ML-r2SCAN + SOC gives lead metastannate (P2/c) a CB spin-splitting coefficient α of 0.000 eV Å.
ML-r2SCAN predicts that Zr₈C₂N₃ (P6/mmm) has an ε″(633 nm) of 17.
ML-r2SCAN gives ordered Mg₀.₅Cd₀.₅Se (P4̄m2) a largest piezoelectric shear constant d of 10 pC/N.
ML-r2SCAN gives Na₂Ge₂Se₅ (C2/m) a r2SCAN band gap without spin-orbit coupling of 1.6 eV.
ML-r2SCAN gives amorphous W44Ni37Ti10Al9 (remark: a learned potential made the glass) an average bond distance of 2.71 Å.
ML-r2SCAN gives Pd₃Sc₂Ca (P4/mmm) an ε_2^inter(3 eV) of 4.8.
ML-r2SCAN+rVV10 shifted to the HSE06 gap gives AgKRb₂F₄ (Cmcm) a n(589 nm) of 1.5.
ML-r2SCAN gives SnAgRhSc (Cm) a fraction of daylight transmitted by a 10-nm-thick film of 30 %.
ML-r2SCAN gives NiCaZn (Pnma) a total magnetic moment per atom of 0.00 Bohr magnetons per atom.
ML-r2SCAN gives Cu₇MnCa₄Ge₅P₃ (P1) an ε_2^inter(1 eV) of 21.
ML-r2SCAN+rVV10 predicts that Mn₄S₃Br₂ (P1̄) has an average volume per atom of 21 Å^3/atom.
ML-r2SCAN predicts that CaSnN2 (I-42d) has an electron polaron binding energy of 44 meV.
ML-r2SCAN predicts that Hf6C2N5 (C2/m) has an ε_2^inter(2 eV) of 2.8.
ML-r2SCAN predicts that Ga₂RhPd (P4/nmm) has a density of states at the Fermi level with spin-orbit coupling of 0.34 per eV per atom.
ML-r2SCAN gives HgSi₁₈C₁₈ (P3m1) a B/G of 1.3.
ML-r2SCAN predicts that Pt₇IrFe₁₁Mn₇Ta₇ (P3m1) has an ε_2^inter(3 eV) of 19.
ML-r2SCAN gives V₂MoK₂O₉ (P2₁/c) an energy separation ΔE to the next valence band of 0.00 eV.
ML-r2SCAN gives Sc₃B₁₆Ru₂W₄ (P6/mmm) a total magnetic moment per atom of 0.00 Bohr magnetons per atom.
ML-r2SCAN gives BiPO₃ (R3m) (T = 300 K) a four-phonon share of heat-carrying phonon scattering in per cent of 25.
ML-r2SCAN+rVV10 predicts that ordered K₃ErMg₀.₅Cd₁.₅Te₅ (P3) (remark: 4f levels left out) has a predicted hydrostatic deformation potential of the gap (dE_g/dlnV) of 1.2 eV.
ML-r2SCAN gives SnPd₂Mg (Cmcm) a smallest principal value of unscreened ħω_p of 5.3 eV.
ML-r2SCAN+rVV10 gives Zr₂CP (R3̄m) a total magnetic moment per atom of 0.00 Bohr magnetons per atom.
ML-r2SCAN + SOC gives C₁₂H₈Cl₂O₄Zn (Fdd2) a conduction-band spin splitting of 0 meV.
ML-r2SCAN predicts that Sn₅Co₂La₄ (C2/m) has an ε_2^inter(1 eV) of 27.